Learned estimates of DFT results for materials that may not exist

aluminum antimonide/In0.0625Al0.4375Ga0.5As0.5Sb0.5 heterojunction, (001) orientation, at the in-plane lattice constant of In0.75Ga0.25As by ML-HSE06 with spin–orbit coupling -> estimated first layer's gap 1.22 eV
aluminum antimonide/In0.3125Ga0.6875As0.3125Sb0.6875 heterojunction, (001) orientation, at the in-plane lattice constant of GaSb by ML-HSE06 with spin–orbit coupling -> estimated first layer's gap 1.46 eV
indium phosphide/Al0.625Ga0.375As0.25Sb0.75 heterojunction, (001) orientation, at the in-plane lattice constant of InP by ML-HSE06 with spin–orbit coupling -> estimated first layer's gap 1.37 eV
In0.625Al0.1875Ga0.1875As/GaSb0.9375As0.0625 heterojunction, (001) orientation, at the in-plane lattice constant of InP by ML-HSE06 with spin–orbit coupling -> estimated first layer's gap 0.84 eV
Ge0.125Si0.875/germanium heterojunction, (110) orientation, at the in-plane lattice constant of Ge by ML-HSE06 with spin–orbit coupling -> estimated first layer's gap 0.81 eV
InSb0.4375P0.5625/Al0.8125Ga0.1875As0.0625Sb0.9375 heterojunction, (001) orientation, at the in-plane lattice constant of In0.625Al0.375As by ML-HSE06 with spin–orbit coupling -> estimated first layer's gap 0.517 eV
GaAs0.625P0.375/GaAs0.375Sb0.625 on GaAs(001) by ML-HSE06 with spin–orbit coupling -> estimated first layer's gap 1.60 eV
In0.5Ga0.5As0.1875P0.8125/MgTe0.4375S0.5625 heterojunction, (001) orientation, at the in-plane lattice constant of GaSb by ML-HSE06 with spin–orbit coupling -> estimated first layer's gap 0.65 eV
Ga0.75In0.25As/Ge0.0625Si0.9375 heterojunction, (001) orientation, at the in-plane lattice constant of GaAs by ML-HSE06 with spin–orbit coupling -> estimated first layer's gap 0.93 eV
GaSb0.9375As0.0625/Al0.4375In0.5625As heterojunction, (001) orientation, at the in-plane lattice constant of GaAs0.375Sb0.625 by ML-HSE06 with spin–orbit coupling -> estimated first layer's gap 0.66 eV
Ga0.8125In0.1875P/GaSb0.1875As0.8125 heterojunction, (110) orientation, at the in-plane lattice constant of Ge by ML-HSE06 with spin–orbit coupling -> estimated first layer's gap 1.89 eV
Al0.9375Ga0.0625N/Ga0.8125In0.1875N heterojunction, (0001) orientation, at the in-plane lattice constant of AlN by ML-HSE06 with spin–orbit coupling -> estimated first layer's gap 5.31 eV